Machine-learning estimates.

- niobium copper antimonide (Nb5CuSb3) in P63/mcm, no. 193: ML-DFT (r2SCAN) Drude plasma frequency 2.80 eV
- intermetallic Zr2CuZn5 in Pbam, no. 55: ML-DFT (r2SCAN) Drude plasma frequency 4.17 eV
- Sr3Ca12ZrAl32 in R3c: ML-DFT (r2SCAN) Drude plasma frequency 2.63 eV
- intermetallic Mg4In2Ru in R-3m, no. 166: ML-DFT (r2SCAN) Drude plasma frequency 4.43 eV
- BCo2La6Ni4Pd in P2/c, no. 13: ML-DFT (r2SCAN) Drude plasma frequency 1.93 eV
- niobium cobalt boride (Nb2CoB2) in P4/mbm, no. 127: ML-DFT (r2SCAN) Drude plasma frequency 3.03 eV
- ScFePt in Imma: ML-DFT (r2SCAN) Drude plasma frequency 3.62 eV
- intermetallic Ca2SrPt2 in P4/mbm, no. 127: ML-DFT (r2SCAN) Drude plasma frequency 2.16 eV
- intermetallic VAgRhZn in P1, no. 1: ML-DFT (r2SCAN) Drude plasma frequency 2.80 eV
- calcium yttrium carbide (Ca3YC4) in P4/mmm, no. 123: ML-DFT (r2SCAN) Drude plasma frequency 2.71 eV
- ordered LiIn0.5Al0.5 in I4/mmm, no. 139: ML-DFT (r2SCAN) Drude plasma frequency 4.86 eV
- intermetallic La9Cd4Ni21Rh2 in R-3m, no. 166: ML-DFT (r2SCAN) Drude plasma frequency 1.89 eV
- zirconium protactinium carbide (Zr2PaC2) in C2/c, no. 15: ML-r²SCAN, from the Fermi surface mean intraband plasma frequency 2.95 eV
- intermetallic ScCo2Zn10 in Cmcm, no. 63: ML-DFT (r2SCAN) Drude plasma frequency 2.93 eV
- ordered Ba0.5Ca0.5Pd in Amm2, no. 38: ML-DFT (r2SCAN) Drude plasma frequency 1.68 eV
- Y5BiTe4 in I4/mmm: ML-r²SCAN+rVV10 Drude plasma frequency 4.45 eV
- Ti5RhCo4 in P4/mmm: ML-DFT (r2SCAN) Drude plasma frequency 3.75 eV
- scandium zinc silicide (ScZn11Si) in P-4m2, no. 115: ML-DFT (r2SCAN) Drude plasma frequency 4.93 eV
- Ba6Cu3Sb4SeTe15Zr in C2, no. 5: ML-r²SCAN+rVV10 Drude plasma frequency 1.42 eV
- intermetallic Pd13Cu3 in Amm2, no. 38: ML-DFT (r2SCAN) Drude plasma frequency 4.88 eV
- Au3Ge2Sb2 in C2/m, no. 12: ML-DFT (r2SCAN) Drude plasma frequency 5.35 eV
- In3Mn3Pt12Ti13Zr in I4/mmm, no. 139: ML-DFT (r2SCAN) Drude plasma frequency 2.62 eV
- intermetallic MnNiZnPd in Pmmm, no. 47: ML-DFT (r2SCAN) Drude plasma frequency 5.25 eV
- intermetallic Zr2IrAl in P21/m, no. 11: ML-DFT (r2SCAN) Drude plasma frequency 3.13 eV
- Rb2Au5In3 in C2/m: ML-DFT (r2SCAN) Drude plasma frequency 3.52 eV
- CeMgAl in P-62m: ML-DFT (r2SCAN) Drude plasma frequency 1.21 eV
- intermetallic Lu3Al6Ga3Os2 in P4mm, no. 99: ML-DFT (r2SCAN) Drude plasma frequency 2.81 eV
- Ga3Nb6Ta2W3Zn6 in C2, no. 5: ML-DFT (r2SCAN) Drude plasma frequency 2.42 eV
- calcium ruthenium indium phosphide (Ca3RuInP4) in P-4m2, no. 115: ML-DFT (r2SCAN) Drude plasma frequency 2.56 eV
- intermetallic Sc5CoPd2 in P6/mmm, no. 191: ML-DFT (r2SCAN) Drude plasma frequency 2.13 eV
- Cl2In4Pt3Zn in P-4m2, no. 115: ML-DFT (r2SCAN) Drude plasma frequency 4.20 eV
- Rh2PtCu in R3m: ML-DFT (r2SCAN) Drude plasma frequency 6.69 eV